Task: estimate the ML-r²SCAN result for Ba4Mg3Ga2 [C2/m].
Answer: bulk modulus B 19 GPa

Q: What does ML-r2SCAN with hybrid band edges give for the a-Al0.8Sr0.2O1.4/GaN interface (remark: a learned potential made the glass; this method failed a lab check)?
A: The CBO (Al0.8Sr0.2O1.4 − GaN) is 2.4 eV.

Task: estimate the ML-r2SCAN+rVV10 result for amorphous H31B27C23N19 at 2.307 g/cm³ (remark: a learned potential made the glass).
Answer: energy of formation -0.2 eV/atom

Q: What does ML-r²SCAN give for a ZrRu/InAs(110) Schottky contact?
A: The interfacial energy γ is 0.5 J/m2.